Estimates for ideal, clean interfaces

Within estimated r2SCAN+rVV10, Nb2C(201) (Pnma) on Ni3Se2(10-11) (R32) is found to have a work of interfacial separation of 2.81 J/m^2.